Output of a DFT surrogate (not first-principles results)

crystal, space group, theory, remark, result
I4/mmm SrO2(001) on Fm-3m Ag(100), -, ML-r2SCAN+rVV10, this method failed a lab check, work of interfacial separation 0.82 J/m^2
CaSnO3/AgSbO3 on K0.5Na0.5Ta0.5Nb0.5O3(001), -, an ML model of a dielectric-dependent hybrid + spin-orbit coupling, this method failed a lab check, conduction band discontinuity ΔE_c (positive if higher in AgSbO3) -2.67 eV
Y6Bi2TeS14, P21, ML-DFT-r2SCAN, -, high-frequency dielectric constant ε_∞ (r2SCAN) 8.9
Hf8ZnPd3, "P4/mmm, no. 123", ML-DFT-r2SCAN, -, ħω_p 3.83 eV